Al2NpO6 [P42/mnm] by ML-r2SCAN+U -> heat of formation -3.16 eV per atom
Rb6Ba6TiO11 [Ibca] by ML-r2SCAN -> heat of formation -2.30 eV per atom
La2DyYTe6 [Pnma] by ML-r2SCAN+rVV10 -> heat of formation -1.77 eV per atom
CoGe2Se6 [C2/m] by ML-r2SCAN+rVV10 -> heat of formation -0.23 eV per atom
CuScSnSeS2 [P21] by ML-HSE06 -> heat of formation -1.08 eV per atom
PdInSb2 [P4/nmm] by ML-r2SCAN+rVV10 -> heat of formation -0.19 eV per atom
Pt6AuB3 [P21/m] by ML-r2SCAN -> heat of formation -0.20 eV per atom
PdPtS3 [P-1] by ML-r2SCAN+rVV10 -> heat of formation -0.38 eV per atom
Ba5VCuS3O18 [Fm-3m] by ML-r2SCAN -> heat of formation -2.28 eV per atom
Ni2Te21P9 [C2/m] by ML-r2SCAN+rVV10 -> heat of formation 0.08 eV per atom
Sr3Li20La2 [P-3] by ML-r2SCAN -> heat of formation 0.02 eV per atom
Si3PS [C2/m] by ML-r2SCAN+rVV10 -> heat of formation -0.23 eV per atom
SrAg2P2 [Imma] by ML-r2SCAN -> heat of formation -0.52 eV per atom
InSbSe3 [Pnma] by ML-r2SCAN+rVV10 -> heat of formation -0.50 eV per atom
Rb2ThIrO6 [R3] by ML-r2SCAN -> heat of formation -2.04 eV per atom
Mg8Bi4S3 [P-6m2] by ML-HSE06+D3 -> heat of formation -0.70 eV per atom
NbCrCo2N [Pmn21] by ML-r2SCAN+rVV10 -> heat of formation -0.36 eV per atom
Te10PdRu3Au4 [P1] by ML-r2SCAN+rVV10 -> heat of formation -0.15 eV per atom
Cd6TiZr5N12 [I-4m2] by ML-r2SCAN -> heat of formation -0.89 eV per atom
Co12Si15Te5Ru4 [I-4m2] by ML-r2SCAN -> heat of formation -0.36 eV per atom
Bi2ZrGeSe6 [Fdd2] by ML-HSE06+D3 -> heat of formation -0.66 eV per atom
Mg2AlSn4Ge3Rh6 [P21/c] by ML-r2SCAN -> heat of formation -0.53 eV per atom
LaPd2VO6 [Pnma] by ML-HSE06 -> heat of formation -1.97 eV per atom
Fe3CrGe4 [R3] by ML-r2SCAN -> heat of formation 0.10 eV per atom
Ir2AgAs2 [P4/mbm] by ML-r2SCAN -> heat of formation -0.01 eV per atom
MgSe [I4/mcm] by ML-r2SCAN -> heat of formation -1.32 eV per atom
Tm3ScPd8Au6 [P312] by ML-r2SCAN -> heat of formation -0.79 eV per atom
BaSr2ZrFe16B4 [Pm] by ML-r2SCAN -> heat of formation 0.03 eV per atom
Ce3Pd2Pt7 [Cmmm] by ML-r2SCAN -> heat of formation -0.97 eV per atom
TlTaCl3 [R-3] by ML-r2SCAN+rVV10 -> heat of formation -1.29 eV per atom
Cs2HfNb6O18 [P-3m1] by ML-r2SCAN -> heat of formation -2.93 eV per atom
KSc8SiSe9 [Pmmm] by ML-PBEsol -> heat of formation -1.60 eV per atom